Surrogate-model predictions:

| compound | space group | functional | remark | result |
|---|---|---|---|---|
| AlAs0.5Sb0.5/Al0.6875Ga0.3125As0.5Sb0.5 on InP(001) | - | ML-HSE06+SOC | this method failed a lab check | CBO (Al0.6875Ga0.3125As0.5Sb0.5 relative to AlAs0.5Sb0.5) 0.15 eV |
| R3m BaTiO3(11-20) on R-3m Bi2Te2Se(0001) | - | ML-r2SCAN+rVV10 with HSE06 band edges | - | VBO (BaTiO3 relative to Bi2Te2Se) -1.76 eV |
| CuAl(001) (C2/m)/TaMoN(001) (P4/nmm) interface | - | ML-r2SCAN+rVV10 | this method failed a lab check | separation work 1.97 J/m^2 |
| XeIF7(001) (I4/m) covered by Mg(0001) (P63/mmc) | - | ML-r2SCAN+rVV10 with HSE06 band edges | this method failed a lab check | n-type SBH 1.04 eV |
| amorphous As79Al15Hf6 oxide | - | an ML model of a learned potential | - | ρ_mass 3.60 g/cm^3 |
| P6H14Cl4N2Pd | P-1, No. 2 | ML-r2SCAN+rVV10 | - | electron effective mass 3.0 m₀ |
| ZnBeTe2 | Pmc21, No. 26 | ML-r2SCAN+D4 | - | shear modulus of elasticity 31.1 GPa |
| CoRu2S4(11-20) surface | R3m, No. 160 | an ML model of the study of adsorption in HSE06+D4 (starting from r2SCAN+rVV10's structures) | - | O adsorption energy (HSE06+D4) 0.78 eV |
| MgPt4Se8 | F-43m, No. 216 | ML-r²SCAN | - | unscreened plasma frequency 1.22 eV |
| Co2Si3Ru | P2/m, No. 10 | ML-r²SCAN | - | formation enthalpy -0.44 eV atom⁻¹ |
| InP(110)/WIr3 interface | - | ML-r²SCAN | - | interface energy 1.17 J/m^2 |
| LiCuZnSiS4(110) surface | I-4, No. 82 | ML-r2SCAN+rVV10 | - | specific surface energy 0.77 J/m^2 |